Predictions of a model fitted to DFT:

| Compound | Functional | Unrelaxed W_sep [J/m2] |
|---|---|---|
| ML Bi2Se3 contacted by Ir(100) | ML-r2SCAN+rVV10 | 3.3 |
| monolayer SnSe2 on HfN(100) | ML-r2SCAN+rVV10 | 3.0 |